Approximate values from a learned model for materials that may not exist

With ML-r2SCAN, we obtain for Hf3TaPt2 (P4/mmm, #123) an incompressibility of 174 GPa.
With ML-r2SCAN, we obtain for TaTi2MnZn5Co9 (P1, #1) a plasma energy of 2.22 eV.
With an ML model of the study of adsorption in HSE06 (starting from r2SCAN+rVV10's structures), we obtain for the (110) surface of IrNiGa2 (P4/mmm) a ΔE_S* (HSE06) of -1.17 eV.
With ML-r2SCAN, we obtain for the Sn–Au antisite pair in CoAu2Sn4 (P4/mmm, #123) (charge: 0) a formation energy of a pair of neighbouring anti-site defects of 1.07 eV.